Estimates, from a fitted model

Each compound, then its ML-estimated highest phonon frequency [cm⁻¹]
RbLi3H8N4 is 3128
InCoO3 is 655
Mg0.95Mn0.05MoH2O5 is 2296
Ca5Mn3SiWO15 is 910
GaYSrO4 is 706
WCdCa2O6 is 809
Rb2As3 is 280
CeCs2As2O8 is 895
K2NaIn0.94Ce0.06F6 is 527
RhCsC2 is 1820
GaEuN2 (No. 167) is 617
BaP2Ni3H2O10 (No. 166) is 1996
GaH6I0.95Br0.05O4 is 3284
Pd3NiO6 is 646
NiRbP3O9 is 1278
NaGaH2CO5 is 3116
La2Cr3O12 is 971
Ba3P2 is 234
Sn2Cu2Tb is 229
rubidium tetrachloropalladate(II) is 328
Ca2Bi2CuCl2O5 is 731
Ca3Br2F12 is 587
InYS3 is 348
CdAsSe3 is 284